Estimated by a model fitted to DFT

| crystal | space group | system | method | remark | result |
|---|---|---|---|---|---|
| 3C-SiC | - | nearest-neighbor pair of interstitial N and Cu on the C site | surrogate HSE06 | shallow levels aren't counted | +1/0 level relative to the VBM 0.73 eV |
| wurtzite AlN | P63mc | Zr_Al substitution beside Fe at an Al site | surrogate HSE06 | shallow levels aren't counted | ε(+1/0) referenced to the valence band edge 2.61 eV |
| monoclinic HfO2 | P21/c | complex of O at a site normally held by Hf and Lu substituting for Hf at nearest-neighbour separation | surrogate HSE06 | shallow levels aren't counted | -1/-2 charge-state transition energy above the VBM 3.37 eV |
| monoclinic ZrO2 | P21/c | complex of substitutional Be on the Zr sublattice and P in place of one Zr atom | surrogate HSE06 | - | binding energy of the +3 complex 0.69 eV |